## monoclinic TbYIrSe$_3$ (P2$_1$/m)
ML-r2SCAN results
E$_f$: -1.60 eV/atom

## monoclinic La$_2$Lu$_2$O$_4$(SeO$_3$)$_4$·H$_2$O (C2/c)
ML-r2SCAN results
E$_f$: -2.10 eV/atom